# Output of a DFT surrogate for materials that may not exist

ML-DFT-r2SCAN predicts that Fe2GaO6Rb3 (P2_1) has a modulus of rigidity (G) of 24 GPa.
ML-r2SCAN+rVV10 gives tetragonal Sn(100)/rhombohedral Bi2GeTe4(0001) (remark: this method failed a lab check) an interfacial work of separation of 0.4 J/m².
ML-r2SCAN+rVV10 gives HfLiO3 (012) (Pnna) a surface energy γ of 1.1 J/m².
ML-HSE06+D3 predicts that HPt (F-43m) (remark: without LO-TO splitting) has a maximum zone-center phonon frequency (no LO-TO splitting) of 1094 cm-1.